A fitted model's guesses for materials that may not exist:

compound & symmetry & method & remark & dE_g/dP [meV/GPa] \\
\hline
magnesium tellurite & Pbca & ML-DFT-r2SCAN & - & -47 \\
RbAlH$_{4}$ & Pnma & ML-DFT-r2SCAN & - & -70 \\
BaCaLaTaO$_{6}$ & Pc & ML-DFT-r2SCAN & - & 12 \\
Si9H8Cl2O3 & P21 & ML-r2SCAN+rVV10 & - & -126 \\
Bi$_{3}$(O$_{2}$)(BO$_{4}$)$_{3}$ & C2 & ML-DFT-r2SCAN & - & 11 \\
Ca$_{2}$PtF$_{8}$ & C2/m & ML-r2SCAN+U & - & 15 \\
Ac$_{2}$CoSnO$_{6}$ & C2/m & ML-r2SCAN+U & - & -4 \\
KNaCoO$_{3}$ & Aem2 & ML-DFT-r2SCAN & - & -16 \\
SrNiF$_{4}$ & Cmc2$_{1}$ & ML-r2SCAN+U & - & -9 \\
C$_{4}$H$_{12}$N$_{6}$O$_{3}$ & P$\bar{1}$ & ML-r2SCAN+rVV10 & - & -82 \\
CaPt(BO3)2 & R-3 & ML-DFT-r2SCAN & - & 19 \\
pyrochlore lutetium stannate & - & ML-DFT-r2SCAN & - & 34 \\
YZnS2 & P21/c & ML-DFT-r2SCAN & - & -16 \\
NiSbO(PO$_{4}$) & P2$_{1}$/c & ML-r2SCAN+U & - & 10 \\
Nd2Sn2O7 & Fd-3m & ML-DFT-r2SCAN & 4f levels left out & 45 \\
GaCrS$_{3}$ & Pnma & ML-DFT-r2SCAN & - & -8 \\
Ba3Er2O5Cl2 & I4/mmm & ML-DFT-r2SCAN & 4f levels left out & -24 \\
Sr2LaAl3O8 & Pnma & ML-DFT-r2SCAN & - & 23 \\
ZnGaCrO$_{4}$ & P4$_{1}$22 & ML-r2SCAN+U & - & 24 \\
cobalt(III) sulfate & R$\bar{3}$ & ML-DFT-r2SCAN & - & 29 \\
RbYP$_{4}$O$_{12}$ & Amm2 & ML-DFT-r2SCAN & - & 62 \\
Cd$_{3}$Pd(H$_{2}$PO$_{3}$)$_{8}$·4H$_{2}$O & P1 & ML-r2SCAN+rVV10 & - & -6 \\
RbEr$_{2}$Cu$_{3}$S$_{5}$ & Cmcm & ML-DFT-r2SCAN & 4f levels left out & -30 \\
C14H12Se2O6Sr & C2/c & ML-r2SCAN+rVV10 & - & -77 \\